* Y2Ca5Au3 in Cmc21: ML-DFT (r2SCAN) plasma frequency 2.02 eV
* amorphous SiO2/HfO2 with an oxide layer of 50% Ba and 50% Tm: ML-DFT (r2SCAN) (remark: a learned potential made the glass; this method failed a lab check; the HfO2 is largely crystalline) threshold shift -0.888 V
* TiOS in R-3m, #166: ML-DFT (r2SCAN) mean linear thermal expansion at 300 K 14.1 ppm/K
* Sr-Cu-Ti compound Sr2Cu2Ti in Immm, #71, (001) slab: ML-RPBE adsorption energy of OH by RPBE -1.98 eV
* Pt(111) grown on YRh2(110), coincidence cell 4: ML-r2SCAN+rVV10 (remark: this method failed a lab check) work of separation 4.48 J/m²
* Y-Ta-Al-Ga compound Y3Ta2Al2Ga4 in P-3m1, #164, (11-20) slab: an ML model of the study of adsorption in HSE06 (starting from r2SCAN's structures) adsorption energy of CO by HSE06 -2.36 eV
* Sc3Pt4Al7 in C2/m: ML-DFT (r2SCAN) shear modulus 47.8 GPa
* bilayer AgTe: ML-r2SCAN+rVV10 (remark: this method failed a lab check) work of separation 0.366 J/m²
* ordered Mg0.5Cd0.5S(12-2) surface in P1, #1, from the bulk band edges: ML-DFT (r2SCAN) ionization energy 6.57 eV
* AuCuZnY7La2 in P4/mmm, #123: ML-DFT (r2SCAN) phonon-limited resistivity at 300 K 93 μΩ cm
* NdAlO3(01-12) on a BaS3(001) substrate: ML-r2SCAN+rVV10 with HSE06 band edges (remark: 4f levels left out) valence offset (film less substrate) -0.95 eV
* NaTaO3/Ba0.5Pb0.5TiO3, (001) orientation, at the in-plane lattice constant of LaGa0.25Sc0.75O3: an ML model of a dielectric-dependent hybrid+SOC (remark: this method failed a lab check) hole barrier from the first layer into the second -0.94 eV
* Gd7Se6I9(311) surface in P2/c, #13, from the bulk band edges: ML-r2SCAN+rVV10 ionization energy 6.00 eV
* iron gallium oxide FeGa2O4 in I4_1/amd, #141: ML-r2SCAN+U, with HSE06's ε∞ static permittivity 12.0
* Co-Ni-Ir compound CoNiIr in Ama2, #40: ML-DFT (r2SCAN) shear modulus 109 GPa
* Rb3Mo2Cl9 in P63/mmc, (10-10) surface, from the bulk band edges: ML-hybrid DFT (HSE06) ionization energy 6.03 eV
* Au(111) grown on Hf5Te4(110): ML-r2SCAN+rVV10 (remark: this method failed a lab check) work of separation 1.51 J/m²
* magnesium silicide Mg2Si in Fm-3m, #225, antimony interstitial: an ML model of the study of a defect (r2SCAN, against HSE06's band edges) (remark: further charges may be stable) defect's formation energy in mid-gap, under the growth that favours it 3.35 eV
* amorphous Ge23Se23Si28Te26: ML-r2SCAN+rVV10 (remark: a learned potential made the glass) Young's modulus 29.1 GPa
* bismuth gold sulfide Bi3AuS6 in P2/m, #10, (10-1) slab, from the bulk band edges: ML-DFT (r2SCAN) ionization energy 5.69 eV
* barium scandium gallium selenide Ba2ScGaSe5 in Cmc2_1, #36, scandium on the gallium site, in the growth that favours it most: ML-r2SCAN with HSE06 band edges (remark: further charges may be stable) formation energy with Fermi level in mid gap 0.34 eV
* 1T-TaS2/1L-PtTe2 contact: ML-r2SCAN+rVV10 unrelaxed work of separation 0.32 J/m²
* Pt9Sn3Ti3HfSr4O36 in P-1, #2: ML-DFT (r2SCAN) static permittivity 15.1
* zinc oxide ZnO2 in P-6m2, #187, (11-22) slab: ML-DFT (r2SCAN) ionization energy 5.23 eV
* cesium rubidium phosphide CsRbP3 in Fmmm, #69, phosphorus on the cesium site: ML-r2SCAN+rVV10 with HSE06 band edges (remark: further charges may be stable) transition level above valence band (+1/0) 0.16 eV
* calcium nickel niobium oxide CaNi2Nb2O8 in R-3, #148: ML-r2SCAN+U mean electron mass 7.5 m_e
* AlAs0.6875P0.3125/Zn0.4375Cd0.5625S on GaAs(001): ML-HSE06+SOC (remark: this method failed a lab check) hole barrier from the first layer into the second 0.99 eV
* Ag2GaAlSe2O2 in C2: ML-DFT (r2SCAN) mean lattice thermal conductivity with one isotope of each element at 300 K by the Boltzmann equation in r2SCAN 0.69 W/(m K)
* Pt2Pd6Fe6Ca9Rb12(0001) surface in P-3m1, #164: ML-DFT (r2SCAN) surface energy 0.09 J/m2
* TaReSi4As2Ir in P4_2/m, #84: ML-hybrid DFT (HSE06) energy of formation -0.42 eV/atom
* P42/mnm IrO2(110) on Ima2 Ba2In2O5(100): ML-r2SCAN+rVV10 with HSE06 band edges (remark: this method failed a lab check) electron barrier 1.42 eV
* Ba2IrTaO6 in C2/m: ML-DFT (r2SCAN) energy of formation -2.67 eV/atom